Estimated by a model fitted to DFT

4H-carborundum, N_Si-Bi_C complex by estimated hybrid DFT (HSE06) => binding energy of the complex (neutral defects, positive = bound) 2.92 eV
monoclinic HfO2 [P21/c], Lu on Hf's site next to interstitial O by estimated hybrid DFT (HSE06) => binding energy of the complex ((Lu_Hf-O_i)^{•} from Lu_Hf′ + O_i^{••}, positive = bound) 0.91 eV